| compound | symmetry | system | theory | result |
|---|---|---|---|---|
| Co3MnS8 | R-3m | - | ML-HSE06 hybrid DFT | predicted band gap 0.00 eV |
| C10H17N3PbAl2 | P-1 | - | ML-r²SCAN+rVV10 | mh 3.9 m₀ |
| HfO9S2V4 | Cm | - | ML-r²SCAN+U | effective mass of electrons 5.0 m₀ |
| weberite (AlF7MgNa2) | - | (010) slab, from the bulk band edges | ML-r²SCAN+rVV10 | valence band maximum below the vacuum level 8.61 eV |